a-S-Te-Ge-As (35 at.% Te, 16 at.% Ge and 14 at.% As, balance S) was studied in ML-r²SCAN+rVV10 (remark: a learned potential made the glass), where its formation energy equals -0.07 eV/atom.

amorphous silicon aluminum yttrium boron oxide (Al/(Si+Al+Y+B) = 0.31, Y/(Si+Al+Y+B) = 0.23, B/(Si+Al+Y+B) = 0.07) was studied in ML-r²SCAN+rVV10 (remark: a learned potential made the glass), where its formation energy equals -3.22 eV/atom.

titanium nitride (001) on yttrium orthovanadate (100) was studied in ML-r²SCAN+rVV10 with HSE06 band edges, where its electron barrier equals 0.15 eV.

Within ML-r2SCAN, Fe5Be2Si in I4/mcm is found to have a shear modulus of 92 GPa.

Within ML-r²SCAN+rVV10 with HSE06 band edges, Ir3Si4(100) (Pnma)/tantalum oxynitride (100) (P21/c) (remark: this method failed a lab check) is found to have an electron barrier of 0.30 eV.

carbon(111) (Fd-3m) grown on gadolinium niobate (110) (C2/c) was studied in ML-r²SCAN+rVV10 (remark: this method failed a lab check), where its work of separation equals 1.53 J/m².

Within ML-r²SCAN+rVV10 with HSE06 band edges, the barium telluride (100) (Fm-3m)/lithium telluride (111) (Fm-3m) heterointerface is found to have a valence offset (film less substrate) of 0.17 eV.

Within ML-r2SCAN, LaSc(GaO3)2 in P21/m is found to have an electronic permittivity of 4.44.